Estimates, from a fitted model

For each compound: ML-estimated fundamental gap [eV]; ML-estimated Debye temperature [kelvins]; ML-estimated average volume per atom [Å^3]; ML-estimated high-frequency dielectric constant; ML-estimated ε_0
V0.85As0.15FeMoO7 is 2.25 355 14.36 4.01 10.6
B0.97P0.03 is 1.97 1294 7.78 7.7 10.0
Pr0.7Ho0.3ScO3 is 5.55 514 12.90 4.33 23.5
In32Bi6S21 (P31m, #157) is 0.86 179 26.0 12.1 28.3
CoBiSO is 0.82 235 16.67 10.7 34.9
InLiTe0.2S1.8 (I-42d, #122) is 2.98 264 23.4 4.69 8.4
Zr3Na4Se14 is 1.76 206 25.0 7.2 14.7
ordered Cs0.5Rb4.5Sr0.5Ca1.5Br9 is 6.07 143 38.9 2.60 5.9